Values estimated by a neural network for materials that may not exist (not calculations)

## tetragonal RbGd2Ir8Si4As4 [P4/mmm]
ML-r²SCAN results
mean atomic volume: 18.7 A^3/atom

## Ir2Pt6Cu [C2/m]
ML-r²SCAN results
magnon bandwidth: 175 meV

## Ni4Os3 [I4/mmm]
ML-r²SCAN results
saturation magnetic polarisation Js: 0.030 T

## Sr2Mn2Mg2N [I41/amd]
ML-r²SCAN results
density of states at the Fermi level: 0.479 per eV per atom

## Fr2TaOI5 [P1]
ML-r²SCAN + SOC results
r2SCAN band gap with spin-orbit coupling: 1.28 eV

## orthorhombic Nb3RhN [Cmcm]
ML-r²SCAN results
imaginary dielectric function ε2 (interband only) at 1.25 eV: 40.9

## orthorhombic Mg2GaSbN4 [Pmn21]
ML-r²SCAN results
vibrational free energy at 200 K: 69.3 meV/atom

## ZrReAg [P-62m]
ML-r²SCAN results
SOC-corrected formation energy: -0.07 eV per atom

## tetragonal ScRhGa5 [P4/mmm]
ML-r²SCAN results
(ρλ)_max (worst transport axis): 19.8 ×10⁻¹⁶ Ω m²

## Ba3Au2Sb4 [C2/m]
ML-r²SCAN+rVV10 results
unscreened intraband plasma energy: 1.83 eV

## rhombohedral CsBe2(AlO3)F2 [R32], at 300 K
ML-r²SCAN results
median heat-carrier speed: 3.66 km/s

## Ba3Cd2Sc2As2O5 [I4/mmm]
ML-r²SCAN results
cohesive energy per atom: 5.08 eV per atom